| Formula | Symmetry | Theory | Drude plasma energy ħΩ_p [eV] |
|---|---|---|---|
| Ga1 O1 Y3 | Pm-3m | ML-r2SCAN | 3.87 |